Approximate values: calculated results with some random noise added.

For the interfacial segregation energy relative to bulk Al0.25Ga0.75As for an interstitial hydrogen atom at the interface of Al0.25Ga0.75As grown on (001)-oriented GaAs (incorporated dose: 1.56x10^14 at/cm2), the approximate HSE06 value is -0.01 eV.
Estimated interfacial segregation energy relative to bulk GaSb for Mn substituting for Ga at the InAs/GaSb(001) heterointerface (incorporated dose: 1.33x10^14 at/cm2) (approximate HSE06): -0.06 eV.
In the case of Fe in place of Al or Ga at the interface of Al0.25Ga0.75N on GaN(0001) (2.85×10¹⁴ per cm²), the interfacial segregation energy relative to bulk GaN from approximate HSE06 is about -0.06 eV.
For interfacial Zn occupying Al or Ga lattice sites in the Al0.25Ga0.75N/GaN(0001) heterostructure (incorporated dose: 2.85x10^14 at/cm2), the approximate HSE06 interfacial segregation energy relative to bulk Al0.25Ga0.75N is about -0.04 eV.
In the case of Ga in place of Ge or Si at the interface of Si0.5Ge0.5 on Si(111) (1.95×10¹⁴ per cm²) (remark: the alloy is an ordered stand-in), the interfacial segregation energy relative to bulk Si0.5Ge0.5 from approximate HSE06 is about 0.0 eV.
The short answer is that the approximate r2SCAN interfacial segregation energy relative to bulk InAs for an interstitial chlorine atom at the interface of InAs grown on (001)-oriented GaSb (incorporated dose: 1.33x10^14 at/cm2) is -0.20 eV.
With the approximate r2SCAN functional, the dopant segregation energy (interface minus Si bulk) for a substitutional Al impurity (Ge or Si site) at the Si0.5Ge0.5-on-Si(001) interface (incorporated dose: 1.69x10^14 at/cm2) (remark: the alloy is an ordered stand-in) works out to about -0.4 eV.
For Ge in place of Ga or In at the interface of In0.5Ga0.5P on GaAs(001) (0.78×10¹⁴ per cm²), the approximate r2SCAN interfacial segregation energy relative to bulk GaAs is 0.0 eV.
[approximate r2SCAN] The interfacial segregation energy relative to bulk In0.25Ga0.75N for Sb substituting for N at the In0.25Ga0.75N/GaN(0001) heterointerface (incorporated dose: 0.71x10^14 at/cm2) is -0.02 eV.
The approximate r2SCAN value of the dopant segregation energy (interface minus Ge bulk) for N in place of Ge or Si at the interface of Ge on Si0.25Ge0.75(001) (1.59×10¹⁴ per cm²) (remark: another sort of site lies lower; the alloy is an ordered stand-in) is about -0.1 eV.
The value we adopt for the approximate r2SCAN interfacial segregation energy relative to bulk In0.5Al0.5As of P substituting for As at the In0.5Al0.5As/In0.5Ga0.5As(001) heterointerface (incorporated dose: 1.44x10^14 at/cm2) is about 0.1 eV.
Turning to interfacial Bi occupying As or P lattice sites in the In0.5Ga0.5As/InP(001) heterostructure (incorporated dose: 0.72x10^14 at/cm2), the approximate r2SCAN interfacial segregation energy relative to bulk InP amounts to about 0.00 eV.
With the approximate r2SCAN functional, the dopant segregation energy (interface minus Si bulk) for interstitial Li at the Ge/Si(001) interface (incorporated dose: 1.69x10^14 at/cm2) works out to 0.07 eV.
According to approximate r2SCAN, the interfacial segregation energy relative to bulk In0.5Al0.5As for Fe in place of Al, Ga or In at the interface of In0.5Al0.5As on In0.5Ga0.5As(001) (1.44×10¹⁴ per cm²) equals -0.12 eV.
The approximate r2SCAN prediction for the dopant segregation energy (interface minus Ge bulk) of Cl as an interstitial at the interface of Ge on Si(111) (1.95×10¹⁴ per cm²) (remark: another sort of site lies lower) is about 0.0 eV.
The interfacial segregation energy relative to bulk InP obtained with approximate HSE06 for interfacial Mn occupying Ga or In lattice sites in the In0.5Ga0.5As/InP(001) heterostructure (incorporated dose: 1.43x10^14 at/cm2) is about -0.08 eV.
The approximate r2SCAN result for the interfacial segregation energy relative to bulk GaAs of Al in place of Ga or In at the interface of In0.25Ga0.75As on GaAs(001) (0.78×10¹⁴ per cm²) is 0.0 eV.
